Compound  Symmetry  System  Functional  Remark  Result
V(110) bonded to WSi2(101)  -  -  ML-r2SCAN+rVV10  this method failed a lab check  W_sep 4.71 J/m2
SnPd5Ti6  #65  -  ML-r2SCAN  -  Drude plasma frequency 3.66 eV
Ga10Zr8C15  #191  -  ML-r2SCAN  -  bulk modulus B_0 191 GPa
P-3m1 MgO2H2(0001)/F-43m InAs(111)A interface  -  -  ML-r2SCAN+rVV10  this method failed a lab check  W_sep 0.36 J/m2
amorphous Al2O3–B2O3–SiO2 (70.1 mol% Al2O3, 16.8 mol% B2O3, 13.1 mol% SiO2)  -  -  ML-r2SCAN  a learned potential made the glass  static relative permittivity 7.28
ZnP2  #92  (001) facet, from the bulk band edges  ML-r2SCAN  -  ionisation energy 5.14 eV
In3Ru  #136  Sn on the In site  ML-r2SCAN with HSE06 band edges  further charges may be stable  (1+/0) level relative to the valence band maximum 0.53 eV
amorphous Y54Se37S9 (at.%)  -  -  ML-r2SCAN with HSE06's shift  a learned potential made the glass; this method failed a lab check  predicted E_Tauc 2.68 eV